Output of a DFT surrogate for real and hypothetical materials (not calculations)

When SnCa<sub>3</sub>Sr<sub>3</sub>S<sub>8</sub> (R-3m) (temperature: 300) is calculated with ML-r²SCAN+rVV10, the mean κ<sub>lat</sub> at room temperature with no phonon–isotope scattering (r2SCAN phonon BTE) is 4 W/(m·K).

We ran ML-r²SCAN on an isolated Mo impurity in bcc cobalt and found that its E<sub>sol</sub> relative to the pure solute element is 0.6 eV.

When Pt<sub>6</sub>Rh<sub>5</sub>V (P4<sub>2</sub>/mnm) is calculated with ML-r²SCAN, the G is 122 GPa.

When neutral V<sub>Ta</sub> in Pt<sub>14</sub>CrTa (P4/mmm) (Ta-rich) is calculated with ML-r²SCAN, the E<sub>form</sub> is 4.1 eV.

We ran ML-r²SCAN+rVV10 on a neutral Cu vacancy in CuP15 (P-1) (Cu-rich) and found that its E<sub>form</sub> is 1.4 eV.

We ran ML-r²SCAN on CuMg<sub>8</sub>Sb<sub>6</sub> (P31m) and found that its bulk modulus B is 45 GPa.

We ran ML-r²SCAN on Ni<sub>2</sub>EuGe<sub>2</sub> (I4/mmm) and found that its electron-phonon resistivity at 300 K is 26 μΩ cm.

We ran ML-r²SCAN+rVV10 on monolayer BiOCl supported on TaS<sub>2</sub> and found that its work of adhesion W<sub>adh</sub> for rigid separation is 0.2 J/m².

We ran ML-r²SCAN on amorphous ZrTiFeNi (atomic ratio Zr:Ti:Fe:Ni = 60:29:6:5) (remark: a learned potential made the glass) and found that its energy of formation from the elements is 0.1 eV per atom.

We ran ML-HSE06 on N<sub>O</sub> in lutetium tantalate (I4<sub>1</sub>/a) (remark: further charges may be stable) and found that its ε(0/+) − E<sub>v</sub> is 1.9 eV.

When the Be_Ge + Ge_Be antisite pair in ordered BeGeAs<sub>1.5</sub>Sb<sub>0.5</sub> (C2) (charge: 0) is calculated with ML-r²SCAN, the antisite pair formation energy (nearby sites) is 0.8 eV.

We ran ML-r²SCAN on Zn<sub>6</sub>Sn<sub>3</sub>Au<sub>2</sub> (P1) and found that its formation energy is 0.0 eV per atom.